{"compound": "Cu7Ti2BaSe12", "space_group": "#140", "method": "ML-LDA", "modulus of elasticity in shear [GPa]": 18.7}
{"compound": "CrGa7Fe7Cu8O32", "space_group": "C2221", "method": "ML-r2SCAN+U", "E_form [eV atom⁻¹]": -1.57}
{"compound": "trigonal Ta2C(01-11) on trigonal GaPO4(10-10), lattice match 3", "method": "ML-r2SCAN+rVV10 with HSE06 band edges", "remark": "this method failed a lab check", "barrier height ΦBn [eV]": 0.66}
{"compound": "ZrSiSe/ML ZrS3 junction", "method": "ML-r2SCAN+rVV10", "Wad (unrelaxed) [J m⁻²]": 0.30}
{"compound": "In7BiSe20", "space_group": "#8", "method": "ML-r2SCAN+rVV10", "E_form [eV atom⁻¹]": -0.40}
{"compound": "amorphous Se-As (29 at.% As, balance Se)", "method": "ML-r2SCAN+rVV10", "remark": "a learned potential made the glass", "material density [g/cm3]": 4.36}
{"compound": "(NH4)2Ni(H2P2O7)2·2H2O", "space_group": "#2", "method": "ML-r2SCAN+U+rVV10", "effective mass (holes) [m_0]": 17.1}
{"compound": "MnCu4Au", "space_group": "F-43m", "system": "(100) surface", "method": "ML-r²SCAN", "electron work function [eV]": 4.48}
{"compound": "W2YTlO8", "space_group": "#15", "method": "ML-r²SCAN", "modulus of elasticity in shear [GPa]": 47.5}
{"compound": "crystalline NbTiC2/amorphous HfO2 gate stack, with 7 O/nm² at the interface", "method": "ML-r²SCAN", "remark": "a learned potential made the glass", "W_sep (unrelaxed) [J m⁻²]": 2.87}
{"compound": "Sr3Ga2Cu3Ni4", "space_group": "P-1", "method": "ML-r²SCAN", "estimated E_gap [eV]": 0.00}
{"compound": "(011) Ta6Cu11O26 surface", "space_group": "#2", "method": "ML-r2SCAN+U", "E_vac − E_VBM [eV]": 6.63}
{"compound": "ScLuCa2O6", "space_group": "#146", "method": "ML-r²SCAN", "effective mass (holes) [m_0]": 4.6}
{"compound": "amorphous 48.1B2O3-51.9TiO2 (mol%)", "method": "ML-r2SCAN+rVV10", "remark": "a learned potential made the glass", "elastic modulus [GPa]": 57}
{"compound": "ZrSiTe/ML GaS junction", "method": "ML-r2SCAN+rVV10", "Wad (unrelaxed) [J m⁻²]": 0.24}
{"compound": "amorphous aluminum tungsten niobium oxide (Al0.41W0.37Nb0.22O2.275)", "method": "ML-r2SCAN+rVV10", "remark": "a learned potential made the glass", "energy of formation ΔEf [eV atom⁻¹]": -2.65}